crystal, space group, theory, remark, ω_max(Γ) [cm-1]
AcVO4, I41/a, ML-DFT (r2SCAN), without LO-TO splitting, 852
DyCuHg4Se2S4, No. 4, ML-DFT (r2SCAN), without LO-TO splitting, 313